Learned estimates of DFT results for real and hypothetical materials:

[ML-r²SCAN] TcZnZr4 (I4/mcm), (001) surface: workfunction = 3.91 eV
[ML-r²SCAN] (100)-oriented Ba2SiGe3Pd8 surface (Immm): workfunction = 3.58 eV
[ML-r²SCAN] (11-21)-oriented Ti3Sn surface (P63/mmc): workfunction = 4.15 eV
[ML-LDA] Zr3TiN4 (R-3m), (01-15) surface: workfunction = 3.02 eV